Estimates for ideal, clean interfaces

| formula | method | remark | result |
|---|---|---|---|
| P63/mmc Ru(0001) on Im-3m Fe(110) | ML-predicted r²SCAN+rVV10 | - | work per unit area to separate the interface into two free surfaces 5.5 J/m2 |
| tetragonal CuAu(101) deposited on γ-Ni(111) | ML-predicted r²SCAN+rVV10 | - | work per unit area to separate the interface into two free surfaces 3.3 J/m2 |
| C11b TaNi$_2$(001) deposited on half-Heusler YPtSb(100) | ML-predicted r²SCAN+rVV10 | this method failed a lab check: work of separation | work per unit area to separate the interface into two free surfaces 2.7 J/m2 |
| orthorhombic PdGe(111) deposited on hexagonal Pt$_2$Ge(10$\bar{1}$0) | ML-predicted r²SCAN+rVV10 | - | work per unit area to separate the interface into two free surfaces 2.8 J/m2 |
| cubic LaRu$_2$(110) deposited on α-B$_6$O(01$\bar{1}$2) | ML-predicted r²SCAN+rVV10 | this method failed a lab check: work of separation | work per unit area to separate the interface into two free surfaces 3.6 J/m2 |
| hexagonal Mg(10$\bar{1}$0) deposited on MAX-phase Ti$_2$GaN(10$\bar{1}$1) | ML-predicted r²SCAN+rVV10 | - | work per unit area to separate the interface into two free surfaces 1.8 J/m2 |
| Fm-3m Ir(111) on Pn-3m SiC2N4(110) | ML-predicted r²SCAN+rVV10 | this method failed a lab check: work of separation | work per unit area to separate the interface into two free surfaces 0.6 J/m2 |
| tetragonal TiAl$_3$(001) deposited on tetragonal ZnSnP$_2$(100) | ML-predicted r²SCAN+rVV10 | this method failed a lab check: work of separation | work per unit area to separate the interface into two free surfaces 2.1 J/m2 |
| cubic ZrB$_{12}$(100) deposited on hexagonal LaCu$_2$(10$\bar{1}$1) | ML-predicted r²SCAN+rVV10 | - | work per unit area to separate the interface into two free surfaces 3.1 J/m2 |
| cubic LaRh$_2$(110) deposited on hexagonal CdSe(11$\bar{2}$0) | ML-predicted r²SCAN+rVV10 | this method failed a lab check: work of separation | work per unit area to separate the interface into two free surfaces 1.7 J/m2 |
| cubic Mo$_3$Si(110) deposited on hexagonal Ti$_3$Se$_4$(10$\bar{1}$0) | ML-predicted r²SCAN+rVV10 | - | work per unit area to separate the interface into two free surfaces 2.5 J/m2 |
| cubic YZn(110) deposited on pyrite-type PtAs$_2$(110) | ML-predicted r²SCAN+rVV10 | this method failed a lab check: work of separation | work per unit area to separate the interface into two free surfaces 2.9 J/m2 |
| Fm-3m MgO(100) on P43212 Y2Ge2O7(001) | ML-predicted r²SCAN+rVV10 | - | work per unit area to separate the interface into two free surfaces 1.1 J/m2 |
| hexagonal K$_3$Sb(10$\bar{1}$0) deposited on zircon-type CaCrO$_4$(110) | ML-predicted r²SCAN+rVV10 | - | work per unit area to separate the interface into two free surfaces 0.6 J/m2 |
| cubic LaCd(100) deposited on cubic YIr$_2$(111) | ML-predicted r²SCAN+rVV10 | - | work per unit area to separate the interface into two free surfaces 3.3 J/m2 |
| tetragonal TiSb$_2$(110) deposited on TiSi$_2$(111) [Fddd] | ML-predicted r²SCAN+rVV10 | - | work per unit area to separate the interface into two free surfaces 2 J/m2 |
| cubic FeCo(110) deposited on monoclinic Pd$_7$Se$_2$(001) | ML-predicted r²SCAN+rVV10 | - | work per unit area to separate the interface into two free surfaces 2.9 J/m2 |
| tetragonal Mo$_2$N(100) deposited on body-centered cubic K(110) | ML-predicted r²SCAN+rVV10 | - | work per unit area to separate the interface into two free surfaces 0.9 J/m2 |
| α-V$_3$S(101) deposited on hexagonal Ru(0001) | ML-predicted r²SCAN+rVV10 | - | work per unit area to separate the interface into two free surfaces 4.4 J/m2 |
| tetragonal Mo$_5$Si$_3$(100) deposited on cubic V$_3$Sn(100) | ML-predicted r²SCAN+rVV10 | - | work per unit area to separate the interface into two free surfaces 4.7 J/m2 |
| Pmc21 InGaN2(100) [wurtzite (11-20)] on F-43m BeTe(100) | ML-predicted r²SCAN+rVV10 | - | work per unit area to separate the interface into two free surfaces 2.1 J/m2 |
| Ir(111) on PbO(001) | ML-predicted r²SCAN+rVV10 | this method failed a lab check: a work of adhesion's change between two substrates | reversible work per unit area to separate the interface into two free surfaces 1.2 J/m2 |
| bcc Cr(111) deposited on tetragonal MoO$_2$(001) | ML-predicted r²SCAN+rVV10 | - | work per unit area to separate the interface into two free surfaces 3.3 J/m2 |
| hexagonal close-packed Os(10$\bar{1}$0) deposited on orthorhombic NiGe(101) | ML-predicted r²SCAN+rVV10 | - | work per unit area to separate the interface into two free surfaces 4.1 J/m2 |